Surrogate-model predictions

| Compound | Theory | Remark | Work of separation [J/m2] |
|---|---|---|---|
| orthorhombic Cu$_{3}$Ge(001) on fcc Ni(111) | ML-predicted r²SCAN+rVV10 | - | 3.27 |
| Pca21 HfO2(100) on Fm-3m SnTe(100) | ML-predicted r²SCAN+rVV10 | - | 0.44 |
| P42/mnm RuIn3(001) on R-3m B(01-12) | ML-predicted r²SCAN+rVV10 | - | 2.81 |
| I41/amd Sn(110) on I4/mcm CuAl2(101) | ML-predicted r²SCAN+rVV10 | - | 1.64 |
| Pm-3m Ti3InN(100) on P63/mmc Mg(0001) | ML-predicted r²SCAN+rVV10 | - | 2.03 |
| trigonal V$_{6}$C$_{5}$(0001) on β-Ta$_{2}$N(0001) | ML-predicted r²SCAN+rVV10 | - | 7.1 |
| tetragonal Pt$_{3}$Ge(112) on fcc Cu(111) | ML-predicted r²SCAN+rVV10 | - | 3.21 |
| Pm-3m ErMg(111) on Pm-3m YMg(100) | ML-predicted r²SCAN+rVV10 | - | 2.17 |
| P63/mmc CuS(0001) on Pna21 MgSiN2(100) | ML-predicted r²SCAN+rVV10 | this method failed a lab check: work of separation | 1.5 |
| P6/mmm YGa2(10-11) on Fm-3m LiBr(100) | ML-predicted r²SCAN+rVV10 | this method failed a lab check: work of separation | 0.39 |
| β′-NbRu(101) on bcc Ta(110) | ML-predicted r²SCAN+rVV10 | - | 5.01 |
| monoclinic NbAs$_{2}$(20$\bar{1}$) on trigonal BaMg$_{2}$Bi$_{2}$(0001) | ML-predicted r²SCAN+rVV10 | this method failed a lab check: work of separation | 1.08 |
| rock-salt MgO(100) on rock-salt LuN(100) | ML-predicted r²SCAN+rVV10 | - | 0.64 |
| tetragonal Zr$_{3}$Si(100) on cubic ZrMo$_{2}$(100) | ML-predicted r²SCAN+rVV10 | - | 4.39 |
| orthorhombic Cr$_{3}$C$_{2}$(001) on tetragonal Cu$_{2}$HgGeS$_{4}$(001) | ML-predicted r²SCAN+rVV10 | this method failed a lab check: work of separation | 2.78 |
| Fd-3m YRh2(111) on Pm-3m NbRh3(100) | ML-predicted r²SCAN+rVV10 | - | 4.05 |